Surrogate-model predictions

{"compound": "diamond (C)", "system": "Mg_C-In_C pair", "method": "estimated HSE", "binding energy Eb (In_C¹⁻ + Mg_C⁰ ⇌ (In_C-Mg_C)¹⁻, energy released on pairing) [eV]": 5.71}
{"compound": "AlN", "system": "Nᵢ-Nb_Al pair", "method": "surrogate HSE", "binding energy Eb (Nb_Al⁰ + Nᵢ³⁻ ⇌ (Nb_Al-Nᵢ)³⁻, energy released on pairing) [eV]": 1.74}
{"compound": "ordered Si₀.₅Ge₀.₅", "space_group": "F-43m, #216", "system": "interstitial S (Sᵢ) diffusion, ordered zinc-blende, charge state +2", "method": "ML-r²SCAN", "migration barrier [eV]": 1.41}
{"compound": "4H-SiC", "system": "Ni_C-Bi_C pair", "method": "ML-estimated HSE", "binding energy Eb (Bi_C¹⁺ + Ni_C²⁺ ⇌ (Bi_C-Ni_C)³⁺, energy released on pairing) [eV]": -0.16}